Estimated by a model fitted to DFT

compound & space group & case & functional & binding energy (positive if they attract) (Sn_Al(+1) + O_i(0) → Sn_Al–O_i(+1)) [eV] \\
\hline
alpha-Al2O3 & R-3c & Sn on Al's site next to interstitial O & ML-estimated DFT-HSE06 & -0.01 \\